# Predictions of a model fitted to DFT

ML-RPBE run on (10-10) hexagonal BSb₃Y₅ surface [P6₃/mcm] finished: RPBE-calculated adsorption energy E_ads for NH₃ = -0.83 eV
ML-r²SCAN run on monoclinic RhScSeTe₂Ti [P2/m] finished: resistivity ρ at 300 K = 137 μΩ cm
ML-r2SCAN with HSE06 band edges run on α-Ga₂O₃(0001)/Au₂Bi interface (remark: this method failed a lab check) finished: n-SBH = 1.62 eV
ML-r²SCAN run on Cs14La2Cd7Se17 [C2/c] finished: high-frequency dielectric constant ε∞ (r2SCAN) = 4.37
ML-HSE06 run on chalcopyrite lithium aluminum telluride, substitutional Si impurity at the Al site (remark: further charges may be stable) finished: transition level ε(−1/0) measured from the VBM = 2.12 eV
ML-r2SCAN+rVV10 run on CoAl(110) on CdF2(110) (fluorite structure) (remark: this method failed a lab check) finished: work of separation = 1.47 J/m²
ML-r2SCAN+rVV10 run on tetragonal Hg₂InLiS₄ [I-42m] finished: predicted band gap = 1.15 eV
ML-PBEsol run on orthorhombic F₄RbSc [Ima2] finished: bulk modulus B = 36.5 GPa
ML-r2SCAN+rVV10 run on BiHgSbS4 [C2/m] finished: electron band mass = 0.37 m_0
ML-r2SCAN+rVV10 run on Cu4Sn28Bi7Sb24P [Pm-3m] finished: predicted band gap = 0.00 eV
ML-r²SCAN run on SiO₂/HfO₂ (amorphous, oxide dipole layer with Na/Te = 50/50) (remark: a learned potential made the glass; this method failed a lab check; the HfO2 is largely crystalline) finished: shift in threshold voltage = -1.220 V
ML-RPBE run on (010) monoclinic Mn₃P₂Sr surface [C2/m] finished: RPBE-calculated adsorption energy E_ads for CO = -1.17 eV